Machine-learning estimates, not calculations

At the ML-predicted r2SCAN+rVV10 level, the orthorhombic SrCaSi(001)/hexagonal gallium(II) sulfide (0001) interface shows a work of separation per unit area of 0.79 J m-2. At the ML-predicted r2SCAN+rVV10 level, the cubic zinc aluminate (110)/orthorhombic lanthanum indate (100) interface shows a work of separation per unit area of 2.89 J m-2.